These calculated values have been blurred a little, so none is exact

m-hafnium oxide, Cu(i)–Sn(Hf) | approximate HSE06 hybrid DFT | complex binding energy (Sn(Hf)^× + Cu(i)^•• → (Sn(Hf)-Cu(i))^••, energy cost of separating the pair) 0.64 eV
boron nitride in P63/mmc, He(i) migration, hexagonal, q=0 | approximate r2SCAN meta-GGA | barrier to migration along the (0 0 1) plane 0.62 eV
SiO2 in P3221, C migration by the interstitial mechanism, α-quartz, charge 0 | approximate HSE06 hybrid DFT (remark: The r2SCAN search in 72 sites also met a path whose top is at only about 2.5 eV; The lowest form's or the saddle's largest moves, in the smaller cell and then in HSE06, add up to over 0.8 Å, so HSE06's value is less sure) | barrier to long-range migration in three dimensions 3.23 eV
quartz-type germanium dioxide, Va(O)–P(Ge) | approximate HSE06 hybrid DFT (remark: P_Ge–v_O(0) is lower with its parts further apart) | complex binding energy (neutral pair from neutral constituents, energy cost of separating the pair) -0.72 eV
sphalerite-type cadmium telluride, Va(Cd)–Ag(Cd) | approximate HSE06 hybrid DFT (remark: Ag_Cd–v_Cd can rearrange into a lower defect) | trap level Et − Ev (-1/0) -0.04 eV
hexagonal gallium nitride, Va(Ga)–Ca(Ga) | approximate HSE06 hybrid DFT (remark: Ca_Ga–v_Ga(+2) can rearrange into a lower defect; the host may rearrange around Ca_Ga–v_Ga(+2); Ca_Ga–v_Ga can rearrange into a lower defect) | complex binding energy (Ca(Ga)^• + Va(Ga)^• → (Ca(Ga)-Va(Ga))^••, energy cost of separating the pair) 2.52 eV
calcium fluoride in Fm-3m, Va(Ca)–La(Ca) | approximate HSE06 hybrid DFT | complex binding energy (La(Ca)^• + Va(Ca)′ → (La(Ca)-Va(Ca))^×, energy cost of separating the pair) 0.83 eV
β-silicon nitride, Si(N)–O(N) | approximate HSE06 hybrid DFT | complex binding energy (O(N)^• + Si(N)′ → (O(N)-Si(N))^×, energy cost of separating the pair) 1.06 eV
gallium oxide in C2/m, Sn(i) migration, β-phase, q=+4 | approximate HSE06 hybrid DFT (remark: r2SCAN's barrier changed by +0.36 eV from the smaller supercell to the larger, so it may not be converged in the cell's size; In r2SCAN a form with the displaced host atom further from the guest, or the host further rearranged, lies up to 0.5 eV below the lowest compact form) | barrier to migration in the [0 0 1] direction 1.15 eV
zinc-blende indium phosphide, Mg(In)–C(P) | approximate HSE06 hybrid DFT | complex binding energy (neutral pair from neutral constituents, energy cost of separating the pair) 0.46 eV
Si in Fd-3m, Co migration by the interstitial mechanism, diamond-cubic, charge 0, unpaired electrons: 1 | approximate HSE06 hybrid DFT | barrier to long-range migration in three dimensions 0.16 eV
YF3 in Pnma, C migration by the interstitial mechanism, orthorhombic, charge -2, unpaired electrons: 2 | approximate r2SCAN meta-GGA | barrier to migration in the [0 0 1] direction 0.68 eV
alpha-alumina in R-3c, Hf(Al)–C(O) | approximate HSE06 hybrid DFT | complex binding energy (C(O)′′ + Hf(Al)^• → (C(O)-Hf(Al))′, energy cost of separating the pair) 1.79 eV
monoclinic zirconia, Va(O)–Ga(Zr) | approximate HSE06 hybrid DFT | complex binding energy (Ga(Zr)′ + Va(O)′ + e⁻ → (Ga(Zr)-Va(O))′′′, energy cost of separating the pair) 1.21 eV
GaSb in F-43m, Zr migration by the vacancy mechanism, zinc-blende, on Ga's site, paired with a vacancy of Ga, charge -2 | approximate HSE06 hybrid DFT | energy barrier for migration in at least the [1 2 -1] direction 1.84 eV
gallium phosphide in F-43m, interstitial vanadium diffusion, zinc-blende, q=0, unpaired electrons: 5 | approximate HSE06 hybrid DFT | barrier to long-range migration in three dimensions 1.24 eV
zincite (zinc oxide), Cl(O)–Cl(O) | approximate HSE06 hybrid DFT | complex binding energy (Cl(O)^• + Cl(O)^• → (Cl(O)-Cl(O))^••, energy cost of separating the pair) -0.82 eV
romarchite (tin monoxide), Va(Sn)–Y(Sn) | approximate HSE06 hybrid DFT | complex binding energy (Y(Sn)^• + Va(Sn)′′ → (Y(Sn)-Va(Sn))′, energy cost of separating the pair) 1.03 eV
zinc-blende SiGe in F-43m, As on Si's site next to B on Si's site, an ordered alloy | approximate HSE06 hybrid DFT (remark: As_Si–B_Si(0) can rearrange into a lower defect; B_Si(-1) can rearrange into a lower defect) | complex binding energy (EF = Ev + Eg/2, energy cost of separating the pair) -0.02 eV
ZnTe in F-43m, P on Te's site next to interstitial H | approximate HSE06 hybrid DFT | trap level Et − Ev (-2/0) 2.15 eV
wurtzite aluminum nitride, O(N)–C(N) | approximate HSE06 hybrid DFT | complex binding energy (C(N)^× + O(N)^• → (C(N)-O(N))^•, energy cost of separating the pair) -0.06 eV
IGZO in P2/m, Va(In)–Al(Ga), ordered alloy | approximate HSE06 hybrid DFT (remark: the host may rearrange around Al_Ga–v_In(0); Al_Ga–v_In can rearrange into a lower defect; the host may rearrange around v_In(0)) | complex binding energy (neutral pair from neutral constituents, energy cost of separating the pair) -0.68 eV
cubic diamond (carbon), Mg(C)–Be(C) | approximate HSE06 hybrid DFT | complex binding energy (Be(C)′ + Mg(C)^• → (Be(C)-Mg(C))^×, energy cost of separating the pair) 6.28 eV
zinc-blende gallium arsenide, H(i)–S(As) | approximate HSE06 hybrid DFT | complex binding energy (neutral pair from neutral constituents, energy cost of separating the pair) 1.55 eV